Q: What does ML-r²SCAN give for Pd$_{2}$Pt$_{5}$In (I4/mmm, #139)?
A: The reflectance at a wavelength of 650 nm is 71.8 %.

Task: estimate the ML-r²SCAN result for CaPd$_{2}$Cs (Cmcm, #63).
Answer: reflectance at a wavelength of 650 nm 41.4 %

Task: estimate the ML-r²SCAN result for Sc$_{3}$Li$_{11}$ (Immm, #71).
Answer: reflectance at a wavelength of 650 nm 74.0 %

Q: What does ML-r²SCAN give for Ca$_{3}$RhAl$_{3}$Zn$_{2}$ (P$\bar{6}$2m, #189)?
A: The reflectance at a wavelength of 650 nm is 58.9 %.

Task: estimate the ML-r²SCAN result for SiY$_{2}$Ag$_{2}$ (Cmcm, #63).
Answer: reflectance at a wavelength of 650 nm 50.0 %

Task: estimate the ML-r2SCAN+rVV10 result for Sr4Sb2Co (I4/mmm).
Answer: reflectance at a wavelength of 650 nm 33.0 %

Q: What does ML-r²SCAN give for La$_{2}$IrPt$_{4}$Ga$_{3}$ (P$\bar{4}$m2, #115)?
A: The reflectance at a wavelength of 650 nm is 57.4 %.

Q: What does ML-r²SCAN give for W$_{3}$CAu$_{3}$ (P2$_{1}$/m, #11)?
A: The reflectance at a wavelength of 650 nm is 58.2 %.

Q: What does ML-r²SCAN give for yttrium disilicide (P$\bar{3}$m1, #164)?
A: The reflectance at a wavelength of 650 nm is 62.6 %.

Task: estimate the ML-r²SCAN result for SrAu$_{3}$Sn$_{2}$ (C2/m, #12).
Answer: reflectance at a wavelength of 650 nm 61.9 %

Q: What does ML-r²SCAN give for AuGa3Si (Cm)?
A: The reflectance at a wavelength of 650 nm is 64.8 %.

Task: estimate the ML-r²SCAN result for La$_{2}$ScPC (P4/mmm, #123).
Answer: reflectance at a wavelength of 650 nm 36.2 %